Output of a DFT surrogate for real and hypothetical materials (not calculations).

ML-r²SCAN run on Ba6BiBC2N2Cl4 (space group P42/nnm) finished: electron polaron mass = 1.43 m_e
ML-r²SCAN run on K2LiBiF6 (space group Fm-3m) finished: electron polaron mass = 8.0 m_e
ML-r2SCAN+rVV10 and r2SCAN run on B6As7P10 (space group P-4m2) finished: electron polaron mass = 0.391 m_e
ML-r²SCAN run on Cu2CdGeSeS3 (space group Cm) finished: electron polaron mass = 0.121 m_e
ML-r²SCAN run on Tl2(SeO4)3 (space group R-3) finished: electron polaron mass = 0.77 m_e
ML-r²SCAN run on CaZrV2O8 (space group I-4m2) finished: electron polaron mass = 1.68 m_e
ML-r²SCAN run on BaSn(AsO4)2 (space group C2/c) finished: electron polaron mass = 0.91 m_e
ML-r²SCAN run on CsCuS4 (space group P212121) finished: electron polaron mass = 2.87 m_e
ML-r2SCAN+rVV10 and r2SCAN run on Ba3In2P4 (space group C2/c) finished: electron polaron mass = 0.99 m_e
ML-r2SCAN+rVV10 and r2SCAN run on Bi2Te2Se (space group R-3m) finished: electron polaron mass = 0.109 m_e
ML-r²SCAN run on zinc(II) carbonate (space group R-3c) finished: electron polaron mass = 1.39 m_e
ML-r²SCAN run on BaAc2Ga6NiO14 (space group Cmm2) finished: electron polaron mass = 0.54 m_e
ML-r2SCAN+rVV10 and r2SCAN run on Ba3S4Br2 (space group C2/c) finished: electron polaron mass = 3.24 m_e
ML-r²SCAN run on Li20Ca2Mg3Si10Se18S12 (space group P21) finished: electron polaron mass = 1.80 m_e
ML-r²SCAN run on In2(CN2)3 (space group P21/m) finished: electron polaron mass = 1.43 m_e
ML-r2SCAN+rVV10 and r2SCAN run on Tl2TeS2 (space group Immm) finished: electron polaron mass = 0.258 m_e
ML-r2SCAN+rVV10 and r2SCAN run on trisodium orthoborate (space group P21/c) finished: electron polaron mass = 1.05 m_e
ML-r2SCAN+rVV10 and r2SCAN run on RbHgAuSe2 (space group Pcca) finished: electron polaron mass = 0.53 m_e
ML-r²SCAN run on zinc metasilicate (space group R-3) finished: electron polaron mass = 0.49 m_e
ML-r²SCAN run on Rb2KMg2H7 (space group I4/mmm) finished: electron polaron mass = 0.93 m_e
ML-r²SCAN run on Bi2ThO5 (space group Pnma) finished: electron polaron mass = 1.47 m_e
ML-r²SCAN run on Rb3AuH6 (space group Pnma) finished: electron polaron mass = 2.04 m_e
ML-r²SCAN run on thorium nitride chloride (space group R-3m) finished: electron polaron mass = 2.73 m_e
ML-r2SCAN+rVV10 and r2SCAN run on Bi2SSe2 (space group R3m) finished: electron polaron mass = 0.207 m_e
ML-r2SCAN+rVV10 and r2SCAN run on TlMgAuS2 (space group Pcca) finished: electron polaron mass = 0.48 m_e
ML-r²SCAN run on Ge3SbAs2Se3 (space group C2) finished: electron polaron mass = 0.48 m_e
ML-r²SCAN run on zinc zirconate (space group R-3) finished: electron polaron mass = 2.16 m_e
ML-r2SCAN+rVV10 and r2SCAN run on Ba2Cd2As2O (space group I4/mmm) finished: electron polaron mass = 0.201 m_e
ML-r2SCAN+U run on Cs2MnO2 (space group Ibam) finished: electron polaron mass = 0.75 m_e
ML-r²SCAN run on MgCdSe2 (space group P4/mmm) finished: electron polaron mass = 0.204 m_e
ML-r²SCAN run on CaMgGeO4 (space group Pnma) finished: electron polaron mass = 0.59 m_e
ML-r²SCAN run on PaSbO5 (space group Cmce) finished: electron polaron mass = 1.85 m_e